Sr8Ni7Ge2C7 (space group P-4m2) was studied in ML-r²SCAN, where its ρ(300 K) equals 31.8 micro-ohm cm. BaZnInGa2 (space group Imm2) was studied in ML-r²SCAN, where its ρ(300 K) equals 21.1 micro-ohm cm. Ca3Ag3Au (space group Cmcm) was studied in ML-GGA-PBEsol, where its ρ(300 K) equals 16.6 micro-ohm cm. Zr2Au3Al5 (space group Cmc2_1) was studied in ML-r²SCAN, where its ρ(300 K) equals 41.6 micro-ohm cm. Zr2NbCo2 (space group C2/m) was studied in ML-r²SCAN, where its ρ(300 K) equals 69 micro-ohm cm. Within ML-GGA-PBEsol, Co6Pd4Au (space group P-4) is found to have a ρ(300 K) of 5.3 micro-ohm cm. Within ML-r²SCAN, Al3Zn3Ir2 (space group P-42m) is found to have a ρ(300 K) of 26.2 micro-ohm cm. Within ML-r²SCAN, Cu4Ni (space group P2_13) is found to have a ρ(300 K) of 7.5 micro-ohm cm. Within ML-r²SCAN, Th4Zr16Pt3Rh (space group Cmcm) is found to have a ρ(300 K) of 108 micro-ohm cm. ordered ScSe0.25S0.75 (space group Cmmm) was studied in ML-r²SCAN, where its ρ(300 K) equals 45.5 micro-ohm cm. YTh2Mg3Co6 (space group P4mm) was studied in ML-r²SCAN, where its ρ(300 K) equals 29.9 micro-ohm cm. Within ML-GGA-PBEsol, Ag2Au4Zn5 (space group I-4) is found to have a ρ(300 K) of 11.9 micro-ohm cm.